ML-r²SCAN predicts that orthorhombic GdLa₃O₆ (P2₁2₁2₁) has an estimated VBM–CBM gap of 4.17 eV.
ML-r²SCAN predicts that orthorhombic Ca₁₂Sb₃AuC₂N₁₆ (P2₁2₁2₁) has an estimated VBM–CBM gap of 1.67 eV.
ML-r²SCAN gives VAs6Al (P4/mmm) an estimated VBM–CBM gap of 0.00 eV.
ML-r²SCAN gives triclinic FrHPO₃Cl (P1̄) an estimated VBM–CBM gap of 5.65 eV.